Estimates for ideal, clean interfaces

ML-r2SCAN+rVV10 gives orthorhombic CaBr2 (010) covered by tetragonal Mo5Si3 (100) (remark: this method failed a lab check: work of separation) a work of separation of 0.76 J/m^2.